Surrogate-model predictions

Task: estimate the surrogate r²SCAN+rVV10 result for hexagonal Hf$_{2}$S(0001) on orthorhombic TiB(001).
Answer: ideal work of separation 5 J/m^2

Q: What does surrogate r²SCAN+rVV10 give for P-421c Pd4S(110) on P-6m2 WN(10-12)?
A: The ideal work of separation is 4.18 J/m^2.

Task: estimate the surrogate r²SCAN+rVV10 result for TiSi$_{2}$(001) (Cmcm) on cubic TbN(100) (remark: this method failed a lab check: work of separation).
Answer: ideal work of separation 1.83 J/m^2

Task: estimate the surrogate r²SCAN+rVV10 result for Cu$_{3}$Au(111) deposited on orthorhombic perovskite-type LaInO$_{3}$(010) (remark: this method failed a lab check: a work of adhesion's change between two substrates).
Answer: ideal work of separation 1.89 J/m^2

Q: What does surrogate r²SCAN+rVV10 give for rhombohedral PdCoO$_{2}$(01-15) on tetragonal BaS$_{3}$(100) (remark: this method failed a lab check: work of separation)?
A: The ideal work of separation is 1.5 J/m^2.

Task: estimate the surrogate r²SCAN+rVV10 result for Fm-3m TiC(100) on I4/mcm Ta2Si(101).
Answer: ideal work of separation 3.55 J/m^2

Task: estimate the surrogate r²SCAN+rVV10 result for orthorhombic SrSn(010) on trigonal V$_{6}$C$_{5}$(0001).
Answer: ideal work of separation 1.85 J/m^2

Task: estimate the surrogate r²SCAN+rVV10 result for tetragonal Pr$_{2}$O$_{2}$Te(103) on cubic SrTiO$_{3}$(100).
Answer: ideal work of separation 1.4 J/m^2

Q: What does surrogate r²SCAN+rVV10 give for tetragonal SrGa$_{4}$(112) on tetragonal TiAl(001)?
A: The ideal work of separation is 3.21 J/m^2.

Task: estimate the surrogate r²SCAN+rVV10 result for orthorhombic TiSi(110) on hexagonal MoSe$_{2}$(0001) (remark: this method failed a lab check: work of separation).
Answer: ideal work of separation 0.59 J/m^2

Task: estimate the surrogate r²SCAN+rVV10 result for hexagonal LiPd(10-10) on TiSi$_{2}$(001) (Cmcm).
Answer: ideal work of separation 3.17 J/m^2

Task: estimate the surrogate r²SCAN+rVV10 result for orthorhombic ZrO$_{2}$(100) on hexagonal ZnO(10-10).
Answer: ideal work of separation 1.82 J/m^2

Task: estimate the surrogate r²SCAN+rVV10 result for orthorhombic Pd$_{3}$S(001) on cubic CeO$_{2}$(110) (remark: this method failed a lab check: work of separation).
Answer: ideal work of separation 1.52 J/m^2

Task: estimate the surrogate r²SCAN+rVV10 result for cubic InP(111)B on rhombohedral AlF$_{3}$(0001).
Answer: ideal work of separation 0.44 J/m^2

Task: estimate the surrogate r²SCAN+rVV10 result for Ce(111) deposited on β-YF3-type YF$_{3}$(111) (remark: this method failed a lab check: a work of adhesion's change between two substrates).
Answer: ideal work of separation 1.09 J/m^2

Q: What does surrogate r²SCAN+rVV10 give for tetragonal Cu$_{2}$HgSiTe$_{4}$(110) on tetragonal Cu$_{2}$CdGeTe$_{4}$(110)?
A: The ideal work of separation is 1.15 J/m^2.

Q: What does surrogate r²SCAN+rVV10 give for tetragonal NbRu(101) on hexagonal AuSn(10-11)?
A: The ideal work of separation is 3.06 J/m^2.

Q: What does surrogate r²SCAN+rVV10 give for rhombohedral PdCoO$_{2}$(01-12) on rhombohedral CuRhO$_{2}$(10-14) (remark: this method failed a lab check: work of separation)?
A: The ideal work of separation is 1.6 J/m^2.

Q: What does surrogate r²SCAN+rVV10 give for I4/mmm HfH2(112) on P-43m Cu3TaTe4(110) (remark: this method failed a lab check: work of separation)?
A: The ideal work of separation is 1.02 J/m^2.

Task: estimate the surrogate r²SCAN+rVV10 result for monoclinic Pt$_{3}$Si(11-1) on cubic Pt(100).
Answer: ideal work of separation 3.91 J/m^2

Task: estimate the surrogate r²SCAN+rVV10 result for Pm-3m TiRe(110) on I4/mmm TiAl3(112).
Answer: ideal work of separation 4.76 J/m^2

Task: estimate the surrogate r²SCAN+rVV10 result for CuAu(101) on HfO2(001) (baddeleyite structure) (remark: this method failed a lab check: a work of adhesion's change between two substrates).
Answer: ideal work of separation 1.05 J/m^2

Task: estimate the surrogate r²SCAN+rVV10 result for cubic YPt$_{2}$(110) on hexagonal MoS$_{2}$(0001) (remark: this method failed a lab check: work of separation).
Answer: ideal work of separation 1.39 J/m^2

Q: What does surrogate r²SCAN+rVV10 give for tetragonal TaAs(001) on hexagonal Nb$_{3}$Se$_{4}$(10-10)?
A: The ideal work of separation is 2.56 J/m^2.